Crystal & Space group & Functional & Elastic shear modulus [GPa] \\
\hline
rhombohedral Pb$_{2}$MgRhO$_{6}$ & R3, rhombohedral & ML-DFT (r2SCAN) & 57 \\
monoclinic Y$_{2}$MgVO$_{6}$ & C2/m, monoclinic & ML-r²SCAN+U & 79 \\
Sr2AuSn & R3m & ML-r²SCAN+rVV10 & 12.4 \\
tetragonal Sr$_{3}$Ti$_{2}$O$_{7}$ & P4$_{2}$/mmc, tetragonal & ML-DFT (r2SCAN) & 91 \\
rhombohedral W$_{2}$PoO$_{8}$ & R3, rhombohedral & ML-DFT (r2SCAN) & 27.0 \\
triclinic Ra$_{2}$Sn$_{2}$VF$_{12}$ & P$\bar{1}$, triclinic & ML-r²SCAN+U & 15.9 \\
hexagonal Zn$_{3}$Co$_{9}$Ru$_{4}$O$_{4}$ & P$\bar{6}$2m, hexagonal & ML-DFT (r2SCAN) & 70 \\
Tl4MnFe3O14 & R-3m & ML-DFT (r2SCAN) & 73 \\
Al₂BiKO₁₂Ti₂Y₂ & Cm, no. 8 & ML-DFT (r2SCAN) & 94 \\
monoclinic Be$_{4}$Al$_{2}$SbAsSe$_{4}$ & C2, monoclinic & ML-DFT (r2SCAN) & 47.1 \\
Ta7CN7 & P41 & ML-DFT (r2SCAN) & 205 \\
cubic MgNi$_{2}$Pt & Fm$\bar{3}$m, cubic & ML-DFT (PBEsol) & 64 \\